ML-r2SCAN predicts that Sr3Al9Y2 (space group Immm) has a formation enthalpy of -0.3 eV per atom.

ML-HSE06 gives ZrTi2Sb (space group P42/mmc) an estimated E_g of 0.0 eV.

ML-r2SCAN+rVV10 gives Tl6Na2KB3S9(010) (space group Cmm2, No. 35) a surface formation energy of 0.3 J m-2.

ML-r2SCAN with HSE06 band edges gives Fe on W's site in Li2W2O7 (space group P-1) (in the growth that favours it most) (remark: further charges may be stable) an E_form (E_F at midgap) of 2.6 eV.

ML-r2SCAN+rVV10 with HSE06 band edges predicts that the TbTe(100) (Fm-3m)/SrCuAs(11-20) (P63/mmc) contact (remark: this method failed a lab check; 4f levels left out) has an electron Schottky barrier of 0.4 eV.

ML-r2SCAN+U predicts that GaYO3 (space group Pnma, No. 62) (300 K) has a κ_lat without phonon-isotope scattering of 7 W m-1 K-1.

ML-r2SCAN+rVV10 predicts that amorphous Ge54Mo27Ti15Bi4 oxide (remark: a learned potential made the glass) has an E_form of -2.1 eV per atom.

ML-LDA predicts that TaPdSb (space group R3m, No. 160) has a bulk modulus B of 162 GPa.